Estimates, from a fitted model

# ML-estimated melting point [kelvin]; ML-estimated volume per atom [Å³ per atom]
Sm₂₆Os₈Bi₉ 1501, 28
BaHg2 923, 30
CuRh₂Se₃I 1152, 21
Cs₂InPb₄Br₁₃ 705, 35
Er₃Si₉B₂Nb₁₀ 2356, 16.1
ErHf3S5 2137, 19.3
NbNi₂ 1704, 13.1
Bi₂Ni₃OS 1040, 17.1
CsAg₃Al₆O₁₁ 1644, 12.9
GaAs0.32P0.68 1534, 21
trigonal Se₀.₈₉Te₀.₁₁ [P3₁21, No. 152] 559, 27
Cu₂PtGeSe₄ 1002, 21
DySeI 1626, 34
Zn2Ti3O8 1716, 11.1
Sr₁.₄Ba₀.₆Br₂O 1247, 28
Rb₃AlO₃ 1160, 19.6
GeMg₄Te₃ 1371, 29
F₂ 78.0, 15.2
orthorhombic RuBi₂ [Pnnm, No. 58] 1045, 24
S7Sr4 1411, 25
Ba4MgNb6O20 1702, 13.7
HfI₂ 1246, 31
Tb₂Ga 1444, 26
BeNd₂O₄ 2068, 12.7
SnCl4 [C2/c] 294, 32
Cu₀.₂Ag₀.₈ 1144, 16.0
V₀.₀₅W₀.₉₅B 2910, 10.2
Ge₃Te 786, 24
AgSb 691, 23
Ca₀.₉Sr₀.₁F₂ 1543, 13.8
Mg₀.₉₇Cu₀.₁Ga₁.₉₄O₄ 2025, 10.3
La₂Os 1261, 29